* Sc3PO6 [#148]: ML-r²SCAN+U, with HSE06's ε∞ static k value 14.1
* ZnO-SnO2-GeO2 glass (molar ratio 77:14:9): ML-r²SCAN+rVV10 (remark: a learned potential made the glass) Young modulus 97 GPa
* non-crystalline Fe90B7Si3: ML-DFT (r2SCAN) (remark: a learned potential made the glass) E_form 0.07 eV per atom
* Se52Sn25In23 glass: ML-r²SCAN with HSE06's shift (remark: a learned potential made the glass; this method failed a lab check) estimated Tauc gap 0.85 eV
* Y4MgCr3O12 [P-1]: ML-hybrid DFT (HSE06) high-frequency dielectric constant 4.80
* TiO(SeO3) [C2/c]: ML-r²SCANh formation energy -2.02 eV per atom
* Fr4Ga2(NH2)(OH)2F7 [P1], (011) surface: ML-DFT (r2SCAN) surface energy 0.20 J/m2
* interface between Sn(100) and Bi2O3(010): ML-r²SCAN+rVV10 with HSE06 band edges E_c − E_F at the interface 1.03 eV
* RhPb deposited on AlGaSb2(001): ML-r²SCAN with HSE06 band edges (remark: this method failed a lab check) E_c − E_F at the interface 0.51 eV
* CdAl4As4Te [#82]: ML-r²SCAN+rVV10 average lattice thermal conductivity κ_L at 300 K without isotope scattering (Boltzmann transport equation, r2SCAN) 10.1 W m⁻¹ K⁻¹
* monolayer ZrS3 supported on Cu(100): ML-r²SCAN+rVV10 with HSE06 band edges (remark: this method failed a lab check) E_c − E_F at the interface 0.25 eV
* S42Ge29Se29 glass: ML-r²SCAN+rVV10 (remark: a learned potential made the glass) density ρ 3.21 g/cm3
* amorphous SiO2–HfO2 dielectric stack incorporating a layer of W–Sc–O with cation fractions of 50% W and 50% Sc: ML-DFT (r2SCAN) (remark: a learned potential made the glass; this method failed a lab check; the HfO2 is largely crystalline) Vth change -0.132 V
* AuIr7N16 [P1], (2-10) surface: ML-DFT (r2SCAN) surface energy 1.17 J/m2
* WRu3 [#59], (001) slab: an ML model of the study of adsorption in HSE06 (starting from r²SCAN's structures) H adsorption energy (HSE06) -0.79 eV
* Se65P20Si15 glass: ML-r²SCAN+rVV10 (remark: a learned potential made the glass) density ρ 3.48 g/cm3
* CsInSiO4 [#146], temperature: 300: ML-DFT (r2SCAN) average lattice thermal conductivity κ_L at 300 K without isotope scattering (Boltzmann transport equation, r2SCAN) 1.12 W m⁻¹ K⁻¹
* Al2O3–SnO2–ZnO–In2O3 glass (23.7 mol% Al2O3, 39.5 mol% SnO2, 28.9 mol% ZnO, 7.9 mol% In2O3): ML-r²SCAN+rVV10 (remark: a learned potential made the glass) Young modulus 127 GPa
* Si0.71875Ge0.28125/B on Si0.75Ge0.25(001): ML-HSE06 + SOC (remark: this method failed a lab check) ΔE_v (Si0.71875Ge0.28125 relative to B) 0.29 eV
* monolayer ZrNCl on Nb2CS2: ML-r²SCAN+rVV10 unrelaxed work of separation W_sep 0.25 J/m2
* Nb10V14TeCd7H2 [#47], (102) slab: ML-DFT (r2SCAN) surface energy 1.77 J/m2
* Mg7Zn5 [#12]: ML-DFT (r2SCAN) plasma frequency 6.18 eV
* Sr6Ge2O9Te [#225]: ML-HSE06 with spin-orbit coupling where it matters, over all directions conduction-band effective mass 0.35 mₑ
* amorphous Ta50Si29Ge21 oxide: ML-r²SCAN+rVV10 (remark: a learned potential made the glass) density ρ 5.27 g/cm3
* Se53Te40W7 glass: ML-r²SCAN+rVV10 (remark: a learned potential made the glass) E_form 0.01 eV per atom
* orthorhombic YAlO3(110)/orthorhombic Cu2CdSiSe4(110) junction: ML-r²SCAN+rVV10 (remark: this method failed a lab check) work of separation 0.71 J/m2
* K2SnF6 [#164]: ML-hybrid DFT (HSE06) estimated band-gap energy 7.88 eV
* amorphous SiO2/HfO2 with an oxide layer of 50% Mo and 50% Yb: ML-DFT (r2SCAN) (remark: a learned potential made the glass; this method failed a lab check; the HfO2 is largely crystalline) Vth change -0.122 V
* Mg2Si4Cl2O9 [P212121]: ML-DFT (r2SCAN) bulk modulus B 43.7 GPa
* CoAl on ZnO(10-10): ML-DFT (r2SCAN) areal energy density of the interface -0.59 J/m2
* Cu3Tl3Se8 [R-3m]: ML-DFT (r2SCAN) formation energy -0.17 eV per atom
* tetragonal TeO2(101)/tetragonal Ca4As2O(001) stack: ML-r²SCAN+rVV10 with HSE06 band edges ΔE_v (TeO2 relative to Ca4As2O) -2.61 eV